The numbers that follow are not calculations or measurements: all are machine-learned estimates of what the specified method would give. Some random noise has been added.

Turning to the first-neighbour pair formed by one Sb atom in place of a host Be atom and the Ga_Be substitutional defect in BeO, the surrogate HSE06 pair binding energy (neutral charge states, negative if unbound) amounts to 0.7 eV.
We report the surrogate HSE06 total binding energy (fully separated minus clustered, neutral charge states throughout) for the Al3SbV cluster in Ge as about 3.0 eV.
Result for Pt(111) deposited over 1.1e15 atoms/cm² of Cr on orthorhombic perovskite-type LaInO3(001) (remark: not checked against measurements), surrogate r2SCAN level, relaxed adhesion energy (work per area to split the interface, minimized over which surface keeps the impurity): 2.38 J/m².
Based on surrogate r2SCAN, the bulk-to-interface segregation energy for the Na interstitial at the interface of SiGe(001) with an overlayer of ZrGe (FeB type) (remark: an idealized interface) is estimated at about -1.9 eV.
We report the surrogate r2SCAN minimum segregation energy (interface minus semiconductor interior, at the most favourable site) for the W interstitial placed at the Pt3Si (cementite type)-on-SiGe(001) interface (remark: an idealized interface) as -3.1 eV.
Next is H at an interstitial site directly beside an extra N atom between lattice sites in ZnSe, where surrogate HSE06 puts the neutral-pair binding energy at 4.4 eV.
Property: work of separation after relaxation; system: Au(001)/Y2SiO5(-111) (X2 oxyorthosilicate structure) with 9.2e14 atoms/cm² of B between film and substrate (remark: this method failed a lab check: a work of adhesion's change between two substrates); surrogate r2SCAN+rVV10 value: 1.85 J/m².
Estimated interstitial-to-cluster binding energy for a vacancy decorated with one Zn on adjacent substitutional sites in silicon with an extra Li atom between lattice sites attached (remark: all defects neutral) (surrogate HSE06): about 1.4 eV.
We consider the Zn interstitial with an extra Ru atom between lattice sites as its nearest neighbour in GeO2 (P3121), for which the surrogate HSE06 association energy (energy released on pairing, with all species neutral) is about 1.36 eV.
According to surrogate HSE06, the binding energy for the Co interstitial as a nearest neighbour of interstitial N in hexagonal La2O3 (remark: all defects neutral) equals 4.2 eV.
If you need the work of separation after relaxation for an interface holding 3.2e14 Zr atoms per square centimetre between Fe(110) and Ni2Si(210) (Co2Si structure) (remark: this method has passed no lab check, and failed one on pairs that react), surrogate r2SCAN+rVV10 gives 3.6 J/m².
